1. AgLaS$_3$Sr [Pnma, #62], at a temperature of 300 K: ML-r²SCAN+rVV10 lattice thermal conductivity κ$_{pure}$ of isotopically pure material 1.46 W m⁻¹ K⁻¹
2. Hg$_3$La$_2$Se$_6$Sn$_2$ [Fd-3m, #227]: ML-r²SCAN+rVV10 hole effective mass m$_h$* 0.55 m₀
3. WB2 on β-Ga2O3(100): ML-r²SCAN γ$_{int}$ 1.88 J/m2
4. Ca$_3$GaIn$_3$ [Pm, #6]: ML-r²SCAN bulk modulus K 40.7 GPa
5. La$_5$MgZn$_4$ [P-1, #2]: ML-r²SCAN modulus of rigidity (G) 20.7 GPa
6. AlSb (110) with a BaF$_2$ (111) overlayer: ML-r²SCAN+rVV10 with HSE06 band edges valence band offset ΔE$_v$ (positive if lower in AlSb) -5.81 eV
7. La$_2$O$_5$Sb [Pc, #7], interstitial lithium: ML-HSE (remark: further charges may be stable) (+1/0) donor level above the valence band 2.60 eV
8. I4/mmm Gd2BiO2(001) on Fd-3m Bi2Ru2O7(110): ML-r²SCAN+rVV10 (remark: this method failed a lab check) separation work 3.69 J/m2
9. CdCu$_2$Se$_2$SiTe$_2$ [Fmm2, #42], aluminum substitutional on silicon: ML-r²SCAN+rVV10 with HSE06 band edges (remark: further charges may be stable) (+1/0) donor level above the valence band 0.01 eV
10. CoIrN$_2$Ti$_2$Y$_2$ [P4/mmm, #123]: ML-r²SCAN plasma frequency 3.07 eV
11. Au (001) on a Li$_2$O (110) (antifluorite structure) substrate: ML-r²SCAN+rVV10 with HSE06 band edges Schottky barrier to the conduction band 4.20 eV
12. ScTi3Fe4As2N6 [P-3m1], (10-11) surface: ML-GGA-PBEsol vacuum work function 4.21 eV
13. Ba3Sr3W4O18 [P3m1], (20-21) surface, from the bulk band edges: ML-r²SCAN valence band maximum below the vacuum level 6.24 eV
14. NiZrO3 [R3c]: ML-HSE06, on the structure from r²SCAN ε$_∞$ 4.56
15. Pt$_2$Rh$_8$RuWY$_3$ [P3m1, #156]: ML-r²SCAN electrical resistivity at 300 K 41.0 μΩ·cm
16. MnS$_3$Sn [Pnma, #62]: ML-r²SCAN+rVV10 estimated bandgap energy 0.05 eV
17. Zr [P6/mmm, #191], dilute Y dopant: ML-r²SCAN enthalpy of dissolution of the solute from its elemental form 0.31 eV
18. S$_2$W [P6$_3$/mmc, #194], nitrogen substitutional on sulfur: ML-HSE (remark: further charges may be stable) (+1/0) donor level above the valence band 0.01 eV
19. IrNiTc(111) slab [F-43m, #216]: ML-r²SCAN r²SCAN adsorption energy of Cl -1.49 eV
20. ZrPt$_3$/c-BN (001) interface: ML-r²SCAN with HSE06 band edges (remark: this method failed a lab check) Schottky barrier to the conduction band 3.56 eV
21. Zn6GaSb [Pm-3], (100) surface: an ML model of the study of adsorption in HSE06+D4 (starting from r²SCAN's structures) H adsorption energy (HSE06+D4) 0.14 eV
22. PdSeO3 [C2/m], N on O's site: ML-r²SCAN+rVV10 with HSE06 band edges (remark: further charges may be stable) (0/−1) acceptor level above the valence band 1.76 eV
23. glassy Hf$_{22.7}$Sc$_{15.7}$La$_{2.9}$O$_{29.3}$N$_{29.3}$: ML-r²SCAN+rVV10 (remark: a learned potential made the glass) formation energy per atom -2.74 eV atom⁻¹
24. Hf (0001) on an AlN (10−10) (wurtzite structure) substrate: ML-r²SCAN+rVV10 with HSE06 band edges Schottky barrier to the conduction band 2.50 eV